Formula, Symmetry, Method, Bulk modulus B [GPa]
orthorhombic terbium sesquiselenide, Fddd, ML-r²SCAN+rVV10, 47.9
Ti5Au2Cr8, P-42m, ML-r²SCAN, 111